# ML estimates for known or invented materials

| Formula | Space group | Theory | Result |
|---|---|---|---|
| Fe<sub>7</sub>Nb<sub>2</sub> | P-3m1, #164 | ML-r2SCAN meta-GGA | CIELAB lightness L* 79.6 |
| Cs2RbCdH5 | I4/mcm | ML-r²SCAN + SOC | conduction-band spin-splitting coefficient α 0.0000 eV Å |